Machine-learning estimates, not calculations

When Zr3Al3C5(0001) on top of Pd3Te2(010) is calculated with ML-r2SCAN+rVV10, the work of separation W_sep is 2.69 J/m². We ran ML-r2SCAN+rVV10 on cubic HfO2(111) on top of RbHoS2(0001) and found that its work of separation W_sep is 0.21 J/m². We ran ML-r2SCAN+rVV10 on Ru2B3(10-10) on top of Cd(10-11) and found that its work of separation W_sep is 2.37 J/m². We ran ML-r2SCAN+rVV10 on CoSn(10-10) on top of Ta5N6(10-10) and found that its work of separation W_sep is 3.25 J/m². We ran ML-r2SCAN+rVV10 on ScPtSb(110) on top of KNdTe2(10-14) and found that its work of separation W_sep is 0.84 J/m². We ran ML-r2SCAN+rVV10 on Cc Cu2SiSe3(010) on F-43m CdTe(100) and found that its work of separation W_sep is 0.27 J/m². We ran ML-r2SCAN+rVV10 on CoSi2(110) on top of PdHg(110) and found that its work of separation W_sep is 2.56 J/m². We ran ML-r2SCAN+rVV10 on NaF(100) on top of Xe(111) and found that its work of separation W_sep is 0.15 J/m².